ML-r2SCAN gives Ni9 P7 Sr5 [#11] a states at Fermi level of 0.57 per eV per atom.
ML-r2SCAN predicts that aravaipaite (Pb3AlF9·H2O) [#2] (T/K = 300) has a lattice thermal diffusivity of 0.4 mm²/s.
ML-r2SCAN predicts that Mo1 Si2 Ta2 [#70] has a volume of 15 Å³ per atom.
ML-r2SCAN predicts that TiPtGe [P-62m] has a cohesive energy of 5.6 eV/atom.